Surrogate-model predictions

[estimated HSE06] polar orthorhombic HfO2, Al_Hf-Sr_Hf complex: binding energy (positive if they attract) (Al_Hf(-1) + Sr_Hf(0) → Al_Hf–Sr_Hf(-1)) = 1.49 eV